Approximate values from a learned model for real and hypothetical materials (not first-principles results)

[ML-HSE06] tetragonal ordered Ba0.25Ca0.75S (P4/mmm, no. 123): estimated band gap = 3.03 eV
[ML-r2SCAN] a-SiO2/a-HfO2 interface with Mg–Ti oxide interlayer (cation ratio 50:50, total cation dose 3.6×10¹⁴ cm⁻²) (remark: a learned potential made the glass; this method failed a lab check; the HfO2 is largely crystalline): threshold shift = -0.180 V
[ML-HSE06] triclinic C12H22O6Zn (P-1, no. 2): estimated band gap = 5.66 eV
[ML-r2SCAN+rVV10 with HSE06 band edges] SrHfO3(010)/Ba2PdF6(100) heterostructure: valence offset (film less substrate) = 0.24 eV
[ML-HSE06+SOC] InxGa1−xAs (x = 0.1875)/InxGa1−xAs (x = 0.375) heterojunction, strained to GaAs (001) (remark: this method failed a lab check): hole barrier from the first layer into the second = -0.07 eV
[ML-r2SCAN] a-SiO2/a-HfO2 heterostructure with a ternary oxide interlayer of 50 cation% Be and 50 cation% Pm (remark: a learned potential made the glass; this method failed a lab check; the HfO2 is largely crystalline): threshold shift = -0.291 V
[ML-r2SCAN+U+rVV10] RbCrVBr6 (I-42m): mean electron mass = 4.4 electron masses
[an ML model of the study of adsorption in HSE06 (starting from r2SCAN's structures)] orthorhombic RbSr2Zn2SbP2(100) surface (Ibam, no. 72): adsorption energy of F by HSE06 = -1.47 eV
[ML-r2SCAN+rVV10 with HSE06 band edges] tetragonal VO(AsO4) (P4/n, no. 85), substitutional Cl impurity at the O site (Cl_O), in the growth that favours it most (remark: further charges may be stable): formation energy with Fermi level in mid gap = 1.09 eV
[ML-HSE06] fergusonite HoTaO4 (C2/c, no. 15), substitutional Zr impurity at the Ho site (Zr_Ho) (remark: further charges may be stable; 4f levels left out): transition level above valence band (+1/0) = 4.92 eV
[ML-r2SCAN] triclinic SrGaSbSe (P-1, no. 2): hole mass = 0.35 m_e
[ML-r2SCAN on a learned potential's paths] CaEu2B10O19 (C2), Ca migration by the interstitial mechanism, charge: 2, path: the easiest: migration barrier = 1.34 eV
[ML-HSE06] LiCuAl7O14H5 (R3m): energy of formation = -2.43 eV per atom
[an ML model of a dielectric-dependent hybrid+SOC] β-Al1.25In0.25Ga0.5O3/β-(AlxGa1−x)2O3 (x = 0.75) heterojunction, strained to β-Al1.5In0.25Ga0.25O3 (001) (remark: this method failed a lab check): hole barrier from the first layer into the second = 0.12 eV
[ML-r2SCAN+rVV10] rhombohedral YScTe2 (R3m, no. 160): bulk modulus = 68 GPa
[ML-r2SCAN with HSE06's shift] amorphous 47.8ZrO2-32.6TiO2-8.7Sc2O3-10.9HfO2 (mol%) (remark: a learned potential made the glass; this method failed a lab check): estimated Tauc gap = 4.39 eV
[ML-r2SCAN] Co74Ta17B9 glass (remark: a learned potential made the glass): density = 10.91 g/cm³
[ML-r2SCAN with HSE06 band edges] Ti3Ir/GaN(000-1) Schottky junction (remark: this method failed a lab check): electron barrier = 0.75 eV
[ML-r2SCAN] hexagonal Sc10IrAl3 (P6_3/mmc, no. 194), neutral Sc monovacancy (V_Sc), Sc-rich: defect formation energy = 1.45 eV
[ML-r2SCAN and r2SCAN+rVV10] hexagonal Cd2In2S5 (P6_3mc, no. 186): static permittivity = 12.5
[ML-r2SCAN+rVV10] Ac4MgTe7 (Cm): shear modulus = 18.8 GPa
[ML-r2SCAN] orthorhombic Ta3IrPd3 (Cmcm, no. 63): shear modulus = 75 GPa
[ML-r2SCAN+rVV10] phosphorene monolayer on a V(110) electrode: unrelaxed work of separation = 5.73 J/m²
[ML-r2SCAN] cubic Zn2MgTeO6(110) surface (Fm-3m, no. 225), from the bulk band edges: ionization potential = 7.49 eV